Estimated by a model fitted to DFT

[surrogate DFT-HSE06] wurtzite AlN [P63mc], La on Al's site next to Li on Al's site: binding energy (positive if they attract) (La_Al(+1) + Li_Al(0) → La_Al–Li_Al(+1)) = 1.44 eV
[ML-predicted DFT-HSE06] molybdenite (MoS2) [P6_3/mmc, hexagonal], Mn(i)-Ga(S) pair (remark: shallow levels aren't counted): transition level above valence band (+2/+1) = 0.14 eV
[ML-predicted DFT-r2SCAN] CSi [F-43m, cubic], migration of the O(C)–Va(C) pair, 3C, charge state -1: migration barrier = 3.9 eV
[ML-estimated DFT-r2SCAN] CdTe [F-43m, cubic], migration of the helium interstitial, zinc-blende, charge state 0: migration barrier = 0.62 eV
[ML-DFT-HSE06] alpha-OSn, Cu(i)-P(O) pair: binding energy (positive if they attract) (P_O(-1) + Cu_i(+1) → P_O–Cu_i(0)) = 0.58 eV
[ML-predicted DFT-HSE06] β-N4Si3, K(Si)-Hf(Si) pair (remark: shallow levels aren't counted): transition level above valence band (0/-1) = 1.18 eV
[estimated DFT-HSE06] ordered Hf0.5Zr0.5O2 [Pc, monoclinic], Y(Hf)-Ge(Zr) pair, an ordered alloy: binding energy (positive if they attract) (Ge_Zr(+1) + Y_Hf(-1) → Ge_Zr–Y_Hf(0)) = 0.39 eV
[estimated DFT-HSE06] theta-Al2O3, Zn(Al)-F(O) pair: binding energy (positive if they attract) (F_O(+1) + Zn_Al(0) → F_O–Zn_Al(+1)) = 0.44 eV
[ML-DFT-HSE06] baddeleyite-type HfO2, H(i)-P(O) pair: binding energy (positive if they attract) (between neutral defects) = 4.22 eV
[ML-predicted DFT-HSE06] alpha-quartz O2Si, Na(i)-F(O) pair: binding energy (positive if they attract) (between neutral defects) = 4.2 eV
[surrogate DFT-HSE06] wurtzite GaN, Va(Ga)-Hf(Ga) pair (remark: shallow levels aren't counted): transition level above valence band (-1/-2) = 1.83 eV
[ML-predicted DFT-r2SCAN] HfSiO4 [I41/amd], Pt migration by the interstitial mechanism, zircon-type, charge +1: migration barrier = 0.79 eV